# Output of a DFT surrogate for known or invented materials (not simulated directly)

[ML-r2SCAN meta-GGA] orthorhombic TeWO4 (121) surface (Pnna): surface energy = 0.6 J/m²
[ML-GGA-PBEsol] YCu2Ga (Fm-3m), (210) surface: surface energy = 1.3 J/m²
[ML-r2SCAN+rVV10] monoclinic Ga7Bi24TlO48 (010) surface (Cm): surface energy = 0.8 J/m²
[ML-r2SCAN meta-GGA] Zr4Ta3Mn3PRh5 (P3), (11-20) surface: surface energy = 2.2 J/m²
[ML-r2SCAN meta-GGA] tetragonal Cu5ZrY4 (101) surface (P4/mmm): surface energy = 1.4 J/m²
[ML-r2SCAN meta-GGA] YTiPt4AlMg (P4/mmm), (103) surface: surface energy = 1.4 J/m²
[ML-r2SCAN meta-GGA] tetragonal Co2MnAs (110) surface (I-4m2): surface energy = 1.0 J/m²
[ML-r2SCAN meta-GGA] tetragonal Nb5Ta2 (101) surface (I4/mmm): surface energy = 2.5 J/m²